Machine-learning estimates, not calculations

crystal  theory  remark  result
Fm-3m CoSi2(110) on P-3m1 Ag2F(01-11)  surrogate r2SCAN+rVV10  -  work of separation per unit area 1.69 J m-2
La3TaO7(110) (Cmcm) with a TlSbTe2(0001) (R-3m) overlayer  surrogate r2SCAN+rVV10  -  work of separation per unit area 0.8 J m-2
Co2MnSn(110) (Fm-3m) with a Nb5Te4(100) (I4/m) overlayer  surrogate r2SCAN+rVV10  -  work of separation per unit area 1.15 J m-2
ErMg(111) (Pm-3m) with a Pm(0001) (P63/mmc) overlayer  surrogate r2SCAN+rVV10  -  work of separation per unit area 2.07 J m-2
AlAs(111)A (F-43m) with a Ge2As2Te5(0001) (P-3m1) overlayer  surrogate r2SCAN+rVV10  -  work of separation per unit area 0.49 J m-2
Zr(0001) on ZrO2-ended BaZrO3(001) (cubic perovskite structure)  surrogate r2SCAN+rVV10  this method failed a lab check: a work of adhesion's change between two substrates  interface separation energy 1.9 J m-2
MgGeN2(100) (Pna21) with a V(110) (Im-3m) overlayer  surrogate r2SCAN+rVV10  this method failed a lab check: work of separation  work of separation per unit area 3.24 J m-2
CuInSe2(101) (I-42d) with a SrAg5(10-10) (P6/mmm) overlayer  surrogate r2SCAN+rVV10  this method failed a lab check: work of separation  work of separation per unit area 1.58 J m-2
Cu3Au(111) on Sr2TiO4(001) (K2NiF4 structure)  surrogate r2SCAN+rVV10  this method failed a lab check: a work of adhesion's change between two substrates  interface separation energy 0.91 J m-2
Sr2NI(0001) (R-3m) with a MgF2(110) (P42/mnm) overlayer  surrogate r2SCAN+rVV10  -  work of separation per unit area 0.28 J m-2
TiSi2(021) (Cmcm) with a TmTl(100) (Pm-3m) overlayer  surrogate r2SCAN+rVV10  -  work of separation per unit area 3.11 J m-2
Mo(110) (Im-3m) with a HfH2(101) (I4/mmm) overlayer  surrogate r2SCAN+rVV10  -  work of separation per unit area 3.61 J m-2